At the ML-DFT-r2SCAN level, La2Nd2MgMnNb2O12 [R3m] (remark: without LO-TO splitting) shows a top optical phonon of 737 cm-1.
At the ML-DFT-r2SCAN level, Li3MnNi4B5 [P4/m] (remark: without LO-TO splitting) shows a top optical phonon of 859 cm-1.
At the ML-r2SCAN+U level, NiC2O4 [P21/c] (remark: without LO-TO splitting) shows a top optical phonon of 1678 cm-1.
According to ML-DFT-r2SCAN, Ba2ZrO4 [P21] (remark: without LO-TO splitting) has a top optical phonon of 699 cm-1.
At the ML-DFT-r2SCAN level, MnSc7V8O32 [P1] (remark: without LO-TO splitting) shows a top optical phonon of 929 cm-1.
At the ML-r2SCAN+rVV10 level, Cs2BaThTe4 [P2/m] (remark: without LO-TO splitting) shows a top optical phonon of 145 cm-1.
According to ML-DFT-r2SCAN, ordered Hg0.25Zn0.75O [Pmn21] (remark: without LO-TO splitting) has a top optical phonon of 542 cm-1.
According to ML-DFT-r2SCAN, Fr(HF)(BF4)2F [P21/m] (remark: without LO-TO splitting) has a top optical phonon of 3045 cm-1.
According to ML-r2SCAN+U, MgMn3Cu4O12 [Cmc21] (remark: without LO-TO splitting) has a top optical phonon of 700 cm-1.
According to ML-DFT-r2SCAN, As2Te2S9 [Cc] (remark: without LO-TO splitting) has a top optical phonon of 430 cm-1.
According to ML-DFT-r2SCAN, MgSc7Al6Ga3O25 [P4/mmm] (remark: without LO-TO splitting) has a top optical phonon of 841 cm-1.
At the ML-DFT-r2SCAN level, K3AlAg7As6Se15 [P1] (remark: without LO-TO splitting) shows a top optical phonon of 336 cm-1.
According to ML-DFT-r2SCAN, LuWN3 [R3c] (remark: without LO-TO splitting) has a top optical phonon of 965 cm-1.
According to ML-r2SCAN+D4, Re2MoO6 [P21/c] (remark: without LO-TO splitting) has a top optical phonon of 792 cm-1.
At the ML-r2SCAN+rVV10 level, LiI·2H2O [P-1] (remark: without LO-TO splitting) shows a top optical phonon of 3767 cm-1.
At the ML-r2SCAN+rVV10 level, Ba2MgTe3 [Pnma] (remark: without LO-TO splitting) shows a top optical phonon of 267 cm-1.
At the ML-DFT-r2SCAN level, La3AuO6 [P-1] (remark: without LO-TO splitting) shows a top optical phonon of 606 cm-1.
At the ML-DFT-r2SCAN level, Rb3Mg2H7 [I4/mmm] (remark: without LO-TO splitting) shows a top optical phonon of 1218 cm-1.
According to ML-DFT-r2SCAN, ZnSc2Se4 [P-1] (remark: without LO-TO splitting) has a top optical phonon of 287 cm-1.
At the ML-r2SCAN+rVV10 level, BaAs8 [P-1] (remark: without LO-TO splitting) shows a top optical phonon of 278 cm-1.
According to ML-r2SCAN+rVV10, Li3Be3As2P [P4/nmm] (remark: without LO-TO splitting) has a top optical phonon of 585 cm-1.
According to ML-DFT-r2SCAN, CaAlNbO5 [C2/c] (remark: without LO-TO splitting) has a top optical phonon of 919 cm-1.
According to ML-DFT-r2SCAN, Tm(TeO3)Cl [Pnma] (remark: without LO-TO splitting) has a top optical phonon of 841 cm-1.
According to ML-DFT-r2SCAN, Ca7H12Cl2 [Cc] (remark: without LO-TO splitting) has a top optical phonon of 1222 cm-1.